Estimated by a model fitted to DFT

zircon-type HfO<sub>4</sub>Si, Ti–Na complex (Ti<sub>Hf</sub>–Na<sub>Hf</sub>) by estimated HSE06 hybrid DFT → binding energy (positive if they attract) (Na_Hf(+1) + Ti_Hf(0) → Na_Hf–Ti_Hf(+1)) 0.22 eV
wurtzite AlN, interstitial Ta diffusion, q=0 by ML-r2SCAN meta-GGA → migration barrier 1.51 eV
Ag [Fm-3m], Mo migration by the vacancy mechanism, fcc, on Ag's site, paired with a vacancy of Ag by ML-estimated r2SCAN meta-GGA → migration barrier 0.71 eV
monoclinic HfO<sub>2</sub> [P2<sub>1</sub>/c], Li–B complex (Li<sub>i</sub>–B<sub>Hf</sub>) by estimated HSE06 hybrid DFT → binding energy (positive if they attract) (B_Hf(-1) + Li_i(+1) → B_Hf–Li_i(0)) 1.53 eV